Machine-learning estimates, not calculations

The nickel-gallium pair (Niᵢ–Ga(Zn)) in ZnTe was studied in estimated HSE, where its binding energy (positive = bound) for Ga(Zn)⁻¹ + Niᵢ⁰ → (Ga(Zn)-Niᵢ)⁻¹ equals 0.33 eV.